* C$_{13}$H$_{15}$ClN$_{2}$O (space group P2$_{1}$): ML-r2SCAN+rVV10 electron effective mass m* 6.1 m0
* rhombohedral Y$_{2}$C(10$\bar{1}$4)/cubic In$_{2}$O$_{3}$(110) junction: ML-r2SCAN+rVV10 (remark: this method failed a lab check) interface separation energy 3.64 J/m2
* bilayer Sr2FeO3Br: ML-r2SCAN+rVV10 (remark: this method failed a lab check) separation work 0.324 J/m2
* C$_{6}$H$_{20}$TeN$_{2}$O$_{12}$ (space group P$\bar{1}$): ML-r2SCAN+U+rVV10 shear modulus μ 11.4 GPa
* Ba$_{2}$Cs$_{2}$OTe$_{2}$ (space group I4/mmm): ML-r2SCAN estimated E$_{gap}$ 2.22 eV
* N solute in Pd at 550 K: ML-r2SCAN free energy of grain boundary segregation -0.38 eV
* ZnMn$_{6}$Sr$_{3}$Rb$_{4}$S$_{2}$O$_{24}$ (space group Cm): ML-r2SCAN+U formation energy -2.09 eV/atom
* half-Heusler YPtSb(110)/cubic BaSnO$_{3}$(110) junction: ML-r2SCAN+rVV10 (remark: this method failed a lab check) interface separation energy 1.98 J/m2
* W$_{3}$B$_{4}$ (001) (space group Immm): ML-RPBE ΔE$_{ads}$(OOH) at the RPBE level 2.95 eV
* C11H12O3 (space group Ibam): ML-r2SCAN estimated E$_{gap}$ 3.28 eV
* non-crystalline Hf-Ge-O (cation ratio Hf:Ge = 87:13): ML-r2SCAN+rVV10 (remark: a learned potential made the glass) formation energy E$_{f}$ -3.47 eV/atom
* Y3Cu2Au (space group P4/mmm): ML-r2SCAN formation energy -0.45 eV/atom